According to ML-r²SCAN+rVV10, Li(110) in contact with α-cristobalite-type SiO2(111) (remark: this method failed a lab check) has an ideal work of separation (W_sep) of 1.43 J/m2.
At the ML-r²SCAN+rVV10 level, V(110) in contact with Sr-terminated SrMoO3(001) (remark: this method failed a lab check) shows an ideal work of separation (W_sep) of 1.80 J/m2.